ML-r2SCAN+rVV10 with HSE06 band edges gives the NaCl-type ErAs (100)/scheelite-type SrZnF₄ (001) interface (remark: this method failed a lab check; 4f levels left out) an electron barrier of 1.3 eV. ML-r2SCAN+rVV10 with HSE06 band edges gives the α-Pt₂Si (100)/β-BaO₂H₂ (10-1) interface (remark: this method failed a lab check) an electron barrier of 3.5 eV. ML-r2SCAN+rVV10 with HSE06 band edges predicts that the hexagonal Ru (0001)/cubic Ba₂MgWO₆ (111) interface (remark: this method failed a lab check) has an electron barrier of 1.1 eV. ML-r2SCAN+rVV10 with HSE06 band edges predicts that P41212 Ti5Si4(001) on P42/nmc ZrO2(100) (remark: this method failed a lab check) has an electron barrier of 1.4 eV. ML-r2SCAN+rVV10 with HSE06 band edges gives the fcc Pd (110)/YSH (10-10) [P6₃/mmc] interface (remark: this method failed a lab check) an electron barrier of 1.2 eV. ML-r2SCAN+rVV10 with HSE06 band edges predicts that the MAX-phase Ti₂GaN (10-10)/tetragonal Sr₄P₂O (001) interface, coincidence cell 3 (remark: this method failed a lab check) has an electron barrier of 0.3 eV. ML-r2SCAN+rVV10 with HSE06 band edges predicts that the bcc Cr (110)/cubic AlP (110) interface (remark: this method failed a lab check) has an electron barrier of 0.4 eV. ML-r2SCAN+rVV10 with HSE06 band edges gives the tetragonal TaMoN (001)/ferroelectric orthorhombic HfO₂ (100) interface (remark: this method failed a lab check) an electron barrier of 1.5 eV. ML-r2SCAN+rVV10 with HSE06 band edges gives the fcc Cu (100)/β-SiB₃ (110) interface (remark: this method failed a lab check) an electron barrier of 1.0 eV. ML-r2SCAN+rVV10 with HSE06 band edges predicts that the hexagonal Pt₂B (0001)/α-AlAsO₄ (0001) interface (remark: this method failed a lab check) has an electron barrier of 1.7 eV. ML-r2SCAN+rVV10 with HSE06 band edges predicts that the cubic LaPd₃ (111)/hexagonal Si₃N₄ (0001) interface (remark: this method failed a lab check) has an electron barrier of 4.4 eV. ML-r2SCAN+rVV10 with HSE06 band edges predicts that the orthorhombic YGe (001)/orthorhombic Zr₃N₄ (100) interface (remark: this method failed a lab check) has an electron barrier of 0.1 eV. ML-r2SCAN+rVV10 with HSE06 band edges predicts that the hexagonal NbSe₂ (0001)/delafossite CuCrO₂ (1-102) interface, coincidence cell 2 (remark: this method failed a lab check) has an electron barrier of 2.1 eV. ML-r2SCAN+rVV10 with HSE06 band edges gives the fcc Pd (110)/tetragonal XeF₂ (101) interface (remark: this method failed a lab check) an electron barrier of 1.2 eV. ML-r2SCAN+rVV10 with HSE06 band edges predicts that I4/mmm In(101) on P-3m1 Nd2O2S(0001) (remark: this method failed a lab check; 4f levels left out) has an electron barrier of 1.2 eV. ML-r2SCAN+rVV10 with HSE06 band edges gives the orthorhombic IrGe (001)/rhombohedral Bi₂Te₂S (0001) interface (remark: this method failed a lab check) an electron barrier of -0.7 eV. ML-r2SCAN+rVV10 with HSE06 band edges predicts that the marcasite-type NiSb₂ (110)/rhombohedral BaTiF₆ (11-20) interface (remark: this method failed a lab check) has an electron barrier of 0.8 eV. ML-r2SCAN+rVV10 with HSE06 band edges gives the hexagonal Nb₃Se₄ (10-10)/hexagonal CrSi₂ (10-10) interface (remark: this method failed a lab check) an electron barrier of 1.0 eV. ML-r2SCAN+rVV10 with HSE06 band edges gives Fm-3m PtSn2(110) on P-42m AgIn5Se8(001) (remark: this method failed a lab check) an electron barrier of 0.0 eV. ML-r2SCAN+rVV10 with HSE06 band edges gives the α-Pt₂Si (100)/tetragonal KAlF₄ (102) interface (remark: this method failed a lab check) an electron barrier of 3.9 eV. ML-r2SCAN+rVV10 with HSE06 band edges predicts that the cubic TiN (100)/monoclinic CuNbO₃ (110) interface (remark: this method failed a lab check) has an electron barrier of 0.3 eV. ML-r2SCAN+rVV10 with HSE06 band edges predicts that the rhombohedral B₁₃C₂ (0001)/scheelite-type CaZnF₄ (112) interface (remark: this method failed a lab check) has an electron barrier of 1.8 eV. ML-r2SCAN+rVV10 with HSE06 band edges predicts that the hexagonal LaCu₂ (10-11)/4H SiC (10-10) interface (remark: this method failed a lab check) has an electron barrier of 1.8 eV. ML-r2SCAN+rVV10 with HSE06 band edges predicts that Im-3m Mo(110) on Ia-3d Y3Al5O12(110) (remark: this method failed a lab check) has an electron barrier of 1.9 eV.